Surrogate-model predictions

surrogate r²SCAN+rVV10 gives Hf3AlN(021)/YSe(100) a work of separation W_sep of 1.7 J/m².

surrogate r²SCAN+rVV10 gives Na(110)/Rh(100) a work of separation W_sep of 1.8 J/m².

surrogate r²SCAN+rVV10 predicts that Ir4Si5(100)/Ta2GaC(0001) has a work of separation W_sep of 4.1 J/m².

surrogate r²SCAN+rVV10 gives HfN(100)/monoclinic HfZrO4(001) [ferroelectric hafnia (100)] (remark: this method failed a lab check: work of separation) a work of separation W_sep of 2.1 J/m².

surrogate r²SCAN+rVV10 gives the Ir(001)/Al-terminated aluminium diboride-structured AlB2(0001) interface (remark: this method has passed no lab check, and failed one on pairs that react) a work of separation W_sep of 6.2 J/m².

surrogate r²SCAN+rVV10 predicts that Ir2P(110)/Y2C(0001) has a work of separation W_sep of 3.7 J/m².

surrogate r²SCAN+rVV10 predicts that Rh(110)/TaB2(10-11) has a work of separation W_sep of 4.2 J/m².

surrogate r²SCAN+rVV10 gives AuZn(100)/Ge(100) (remark: this method failed a lab check: work of separation) a work of separation W_sep of 2 J/m².

surrogate r²SCAN+rVV10 predicts that Mg2NF(101)/Sr3BiN(100) has a work of separation W_sep of 0.8 J/m².

surrogate r²SCAN+rVV10 gives Fd-3m TiW(111) [bcc (111)] on Im-3m W(110) a work of separation W_sep of 5 J/m².

surrogate r²SCAN+rVV10 predicts that Pnma ZrPtGe(001) on Cmcm TaB(010) has a work of separation W_sep of 4.5 J/m².

surrogate r²SCAN+rVV10 gives P63/mmc InGaO3(0001) on R-3m Ba3V2O8(0001) a work of separation W_sep of 0.6 J/m².

surrogate r²SCAN+rVV10 predicts that NiMnSb(111)/PdCoO2(01-12) has a work of separation W_sep of 3 J/m².

surrogate r²SCAN+rVV10 predicts that Ti5Si4(001)/KBr(100) (remark: this method failed a lab check: work of separation) has a work of separation W_sep of 0.9 J/m².

surrogate r²SCAN+rVV10 gives Co(0001) on NiGe(111) (MnP structure) (remark: this method has passed no lab check, and failed one on pairs that react) a work of separation W_sep of 3.4 J/m².

surrogate r²SCAN+rVV10 gives PrMg(111)/CaMg2Bi2(0001) (remark: this method failed a lab check: work of separation) a work of separation W_sep of 1.4 J/m².